Machine-learning estimates, not calculations

Formula; Space group; Case; Method; Remark; Result
diamond-cubic Ge; No. 227; Zn–As defect pair (Zn_Ge–As_Ge); estimated DFT-HSE06; -; binding energy (positive if they attract) (Fermi level at mid-gap) 0.87 eV
zinc blende GaAs; No. 216; Si–In defect pair (Si_As–In_Ga); ML-predicted DFT-HSE06; -; binding energy (positive if they attract) (between neutral defects) -0.04 eV
InGaZnO4; P2/m; N on O's site next to Y on Ga's site, an ordered alloy; estimated DFT-HSE06; shallow levels aren't counted; transition level above valence band (+2/0) 1.1 eV
hexagonal BN; -; P–N defect pair (P_N–N_B); ML-estimated DFT-HSE06; -; binding energy (positive if they attract) (N_B(0) + P_N(0) → N_B–P_N(0)) 2.86 eV